Approximate values from a learned model for known or invented materials (not first-principles results).

Compound	Space group	Method	Result
zinc(II) sulfate(001) surface	Cmcm	ML-DFT-r2SCAN	specific surface energy 0.60 J m⁻²
Ti8ZnC4	C2/m	ML-DFT-r2SCAN	modulus of rigidity 71 GPa